# ML estimates for possibly hypothetical materials

| Crystal | Space group | Functional | Predicted band gap [eV] |
|---|---|---|---|
| K2PdH4 | I4/mmm | ML-r2SCAN | 3.0 |